1. tetragonal MoSi₂(001) on trigonal CaMg₂As₂(0001): ML-r2SCAN+rVV10 with HSE06 band edges (remark: this method failed a lab check) electron injection barrier 1.00 eV
2. amorphous Sn45B30P16Sr9 oxide: ML-DFT-r2SCAN (remark: a learned potential made the glass) static relative permittivity εr 9.4
3. ML α-In₂Se₃ (tetrahedral In down)/Mg(101̄0) interface: ML-r2SCAN+rVV10 with HSE06 band edges (remark: this method failed a lab check) electron injection barrier 0.01 eV
4. Pt₃Sn(111) deposited on Ta₂O₅(111): ML-r2SCAN+rVV10 with HSE06 band edges electron injection barrier 1.54 eV
5. Ga₃MnNa₃S₈ (space group R3̄m, rhombohedral): ML-r2SCAN+U average electron effective mass 1.03 m_0
6. Bi₃MnKP₂S₁₁ (space group C2, monoclinic): ML-DFT-r2SCAN formation energy per atom -0.61 eV atom⁻¹
7. amorphous Ni83Al17: ML-DFT-r2SCAN (remark: a learned potential made the glass) mass density 7.96 g/cc
8. Na₃TeF (space group Pm3̄m, cubic): ML-r2SCAN+rVV10 isotopically pure average lattice thermal conductivity at room temperature (r2SCAN, BTE) 2.20 W/(m K)
9. InAs–AlAs₁₋ₓSbₓ (x = 0.75) heterointerface on a (001) AlSb substrate: ML-HSE06 with spin–orbit coupling (remark: this method failed a lab check) conduction-band offset (AlAs₀.₂₅Sb₀.₇₅ minus InAs) 1.23 eV
10. In₀.₁₈₇₅Ga₀.₈₁₂₅As₀.₂₅Sb₀.₇₅–GaAs₁₋ₓSbₓ (x = 0.1875) heterointerface on a (001) InAs substrate: ML-HSE06 with spin–orbit coupling (remark: this method failed a lab check) conduction-band offset (GaAs₀.₈₁₂₅Sb₀.₁₈₇₅ minus In₀.₁₈₇₅Ga₀.₈₁₂₅As₀.₂₅Sb₀.₇₅) -0.32 eV
11. arsenic-selenium-sulfur glass (32 at.% As, 36 at.% Se and 32 at.% S): ML-r2SCAN+rVV10 (remark: a learned potential made the glass) mass density 3.70 g/cc
12. (102̄) Rh₄Pt₃Bi₄Ni₆Fe₂ surface (space group P1̄, triclinic): ML-DFT-r2SCAN surface formation energy 1.14 J m-2
13. Hf₀.₇Sc₀.₃O₁.₈₅–Ge interface: ML-r2SCAN with hybrid band edges (remark: a learned potential made the glass; this method failed a lab check) conduction-edge offset (Hf₀.₇Sc₀.₃O₁.₈₅ minus Ge) 2.72 eV
14. NaTlZnTe2 (space group Cmc21): ML-r2SCAN+rVV10 estimated electronic band gap 1.47 eV
15. (211) Mg₂Y₆O surface (space group P2₁/c, monoclinic): ML-DFT-r2SCAN work function Φ 3.22 eV
16. Sn₂Ba₃ (space group P4₃2₁2, tetragonal), Sc atom occupying a Sn lattice site: ML-r2SCAN with HSE06 band edges (remark: further charges may be stable) acceptor level (0/-) above Ev 0.49 eV